The numbers that follow are not calculations or measurements: all are machine-learned estimates of what the specified method would give. Some random noise has been added.

Using estimated HSE06, we find that the binding energy of the added interstitial for an interstitial Pd atom held at a vacancy decorated with three N on adjacent substitutional sites in Ge (Fd-3m) (remark: all defects neutral) is about 2.1 eV.
Within the estimated HSE06 approximation, the pair binding energy (energy of the isolated neutral defects minus that of the neutral pair) for the first-neighbour pair formed by interstitial Nb and one H atom in an interstitial position in litharge-type SnO takes the value 0.07 eV.
In the case of one Mn atom adsorbed on the sheet in the first coordination shell of an empty Se lattice site in monolayer MoSe2, the binding energy (energy released when two neutral defects form a neutral pair) from estimated HSE06 is 1.95 eV.
The estimated r2SCAN number for the interface segregation energy of a single Co interstitial sitting between the PdCu3 film and the SiGe(110) surface (remark: an idealized interface) is about -1.74 eV.
According to estimated HSE06, the pair stabilization energy (energy saved by combining two neutral defects into a neutral complex) for Ge with Al on a host lattice site sitting right next to a single Mn interstitial equals 1.48 eV.
The estimated HSE06 functional places the neutral binding energy (referenced to the two isolated neutral defects, positive if pairing is favoured) for Mn occupying one Al site as a nearest neighbour of an interstitial Fe atom in zinc-blende AlAs at 1.3 eV.
Question: For one B atom in place of a host Si atom at the boundary between Si(111) and a film of Ti3Ga (relaxed from COD 1523233) (remark: an idealized interface), what is the best-site segregation energy in estimated r2SCAN? Answer: -1.2 eV.
